Machine-learning estimates, not calculations

formula & theory & work of separation [J/m²] \\
\hline
Fd-3m TiW(100) [bcc (100)] on P6/mmm YB2(10-10) & ML-estimated r2SCAN+rVV10 & 7.26 \\